ML estimates for possibly hypothetical materials

[ML-r²SCAN+rVV10 with HSE06 band edges] Pm-3m LaMg(100) on Fm-3m ZnS(100) (remark: this method failed a lab check): n-type Schottky barrier = 0.10 eV
[ML-r²SCAN+rVV10] Mg4TeSe3 (Pmn21): bulk modulus B = 47.3 GPa
[ML-r²SCAN+rVV10 with HSE06 band edges] Os(10-10) contact to KCl(100) (remark: this method failed a lab check): n-type Schottky barrier = 2.47 eV
[ML-r2SCAN] Zn3Mg (Cm, monoclinic): bulk modulus B = 70 GPa
[ML-r²SCAN+rVV10] LaOI bilayer (remark: this method failed a lab check): separation energy per unit area = 0.257 J m-2
[ML-r2SCAN] amorphous SiO2/HfO2 with an oxide layer of 50% Dy and 50% Zr, at 10.9×10¹⁴ cations/cm² (remark: a learned potential made the glass; this method failed a lab check; the HfO2 is largely crystalline): threshold-voltage change (ΔV_TH) = -0.233 V
[ML-r²SCAN+rVV10] ML WSSe (S side down)/NiAl(110) interface: ideal work of separation (unrelaxed) = 0.65 J m-2
[ML-r2SCAN] Y2ZnSi2 (C2/m), Si and Zn on each other's sites, charge: 0: formation energy of a close antisite pair = 0.67 eV
[ML-r²SCAN+D3] amorphous Ge–Si–S (40 at.% Ge, 8 at.% Si and 52 at.% S) (remark: a learned potential made the glass): predicted electronic gap not counting tail states = 1.82 eV
[ML-r²SCAN+rVV10] amorphous Nb-P-O-N (cation ratio Nb:P = 87:13, N/(N+O) = 0.4) (remark: a learned potential made the glass): E_form = -2.11 eV per atom
[ML-r²SCAN+rVV10] NaMnSb (P4/nmm), (112) surface: E_vac − E_VBM = 3.96 eV
[ML-RPBE] NiMoZr2(112) slab (P4/mmm, tetragonal): hydrogen adsorption energy calculated with the RPBE functional = -0.88 eV
[ML-r2SCAN] IrSi contact to GaN(10-10): interfacial energy γ = 1.55 J m-2
[ML-r²SCAN with HSE06 band edges] C28H16Br4N4 (P-1), interstitial N, in the growth that favours it most (remark: further charges may be stable): formation energy with the Fermi level at midgap = 2.79 eV
[ML-r²SCAN+rVV10] amorphous Ge75Mg15Zr10 oxide (remark: a learned potential made the glass): Young's modulus = 70 GPa
[ML-r²SCAN+rVV10 with HSE06 band edges] Nb21S8(110) contact to SnO2(110) (remark: this method failed a lab check): n-type Schottky barrier = -0.51 eV
[ML-r²SCAN+rVV10] P4/mmm MnPt(001) on P-3m1 ZrTe2(0001) (remark: this method failed a lab check): work of separation per unit area = 1.31 J m-2
[ML-r²SCAN+rVV10] amorphous TiBAlOx (Ti:B:Al = 48:47:5) (remark: a learned potential made the glass): Young's modulus = 79 GPa
[ML-PBEsol + spin-orbit coupling] BaLa4Te5 (C2/m): bulk resistivity at room temperature = 40.8 uOhm cm
[ML-HSE06] AgK2Sb (Cmcm, orthorhombic), tin-on-antimony substitution (remark: further charges may be stable): (−1/0) defect level above the top of the valence band = 1.03 eV
[ML-r2SCAN] crystalline Zr3TiN4 in contact with HfSiO4 (remark: a learned potential made the glass): work of separation W_sep without relaxation = 1.39 J m-2
[ML-r²SCAN+rVV10 with HSE06 band edges] zinc-blende BN(110) grown on CaIn2P2(10-10): hole barrier from BN into CaIn2P2 = -4.33 eV
[an ML model of the study of a defect (r²SCAN, against HSE06's band edges)] SnTi3O8 (P2, monoclinic), hydrogen at an interstitial site (remark: further charges may be stable): defect formation energy for a midgap Fermi level, minimized over the allowed atomic chemical potentials = -0.56 eV
[ML-r2SCAN] ZnInAlO4 (Imma): bulk modulus B = 183 GPa